Surrogate-model predictions

* ferroelectric orthorhombic HfO2, P_O-Ti_Hf pair: ML-HSE06 (remark: shallow levels aren't counted) +5/+3 level, VBM-referenced 1.99 eV
* α-quartz SiO2, As replacing a Si atom next to substitutional B on the Si sublattice: surrogate HSE06 (remark: shallow levels aren't counted) transition level above valence band (0/-2) 5.4 eV
* rutile GeO2, nearest-neighbor pair of a H_i interstitial and Sr substituting for Ge: surrogate HSE06 (remark: shallow levels aren't counted) ε(0/-1) referenced to the valence band edge 1.11 eV
* HfSiO4 (space group I41/amd), Ta occupying one Hf site as a nearest neighbour of substitutional C on the O site: surrogate HSE06 (remark: shallow levels aren't counted) +7/+5 level, VBM-referenced 1.39 eV
* 4H-SiC (space group P63mc), Al on Si's site next to Cr on C's site: ML-predicted HSE06 (remark: shallow levels aren't counted) E(0/-1) − E_VBM 2.29 eV
* zinc-blende CdTe, K_Cd-N_i complex: estimated HSE06 (remark: shallow levels aren't counted) (+1/0) level measured from the valence band maximum 0.28 eV
* theta-Al2O3, Mg_Al-Te_O pair: ML-estimated HSE06 (remark: shallow levels aren't counted) (+3/+2) level measured from the valence band maximum 1.12 eV
* monoclinic ZrO2, nearest-neighbour configuration of Fe at a site normally held by Zr and F on the O sublattice: ML-estimated HSE06 (remark: shallow levels aren't counted) 0/-1 ionization level above the VBM 3.04 eV
* zinc-blende GaP (space group F-43m), first-neighbour pair formed by N on the P sublattice and one B atom in place of a host Ga atom: ML-HSE06 (remark: shallow levels aren't counted) ε(0/-2) − E_V 2.14 eV
* wurtzite AlN, Ge on Al's site next to interstitial Cr: ML-predicted HSE06 (remark: shallow levels aren't counted) energy of the +1/0 transition above the valence band top 4.24 eV
* diamond (C), nearest-neighbour pair of one Cu atom in an interstitial position and Ti substituting for C: surrogate HSE06 (remark: shallow levels aren't counted) +1/0 level relative to the VBM 3.07 eV
* InGaZnO4 (space group P2/m), Ge_Zn-In_i pair, an ordered alloy: ML-estimated HSE06 (remark: shallow levels aren't counted) transition level above valence band (+2/+1) 2.67 eV
* Hf0.5Zr0.5O2 in hafnia's polar orthorhombic form, with Hf and Zr in alternate (001) planes, Be at a site normally held by Zr with an interstitial F atom as its nearest neighbour: estimated HSE06 (remark: shallow levels aren't counted) ε(-1/-3) referenced to the valence band edge 2.03 eV
* wurtzite GaN (space group P63mc), Be on Ga's site next to Nb on Ga's site: ML-estimated HSE06 (remark: shallow levels aren't counted) ε(0/-1) above the valence band maximum 3.17 eV
* fluorite CaF2, Y_Ca substitution paired with an extra, interstitial Cl atom: ML-HSE06 (remark: shallow levels aren't counted) energy of the 0/-2 transition above the valence band top 9.15 eV